# Neural-network predictions for possibly hypothetical materials (not calculations)

a-SiO₂/a-HfO₂ heterostructure with a ternary oxide interlayer of 75 cation% Ce and 25 cation% Th
functional: ML-r2SCAN
remark: a learned potential made the glass; this method failed a lab check; the HfO2 is largely crystalline
Vt shift: -0.470 V

a-SiO₂/a-HfO₂ heterostructure with a ternary oxide interlayer of 75 cation% Ra and 25 cation% In
functional: ML-r2SCAN
remark: a learned potential made the glass; this method failed a lab check; the HfO2 is largely crystalline
Vt shift: -1.015 V

a-SiO₂/a-HfO₂ heterostructure with a ternary oxide interlayer of 75 cation% Nd and 25 cation% Ca
functional: ML-r2SCAN
remark: a learned potential made the glass; this method failed a lab check; the HfO2 is largely crystalline
Vt shift: -0.693 V

a-SiO₂/a-HfO₂ heterostructure with a ternary oxide interlayer of 50 cation% Ba and 50 cation% Ti
functional: ML-r2SCAN
remark: a learned potential made the glass; this method failed a lab check; the HfO2 is largely crystalline
Vt shift: -0.776 V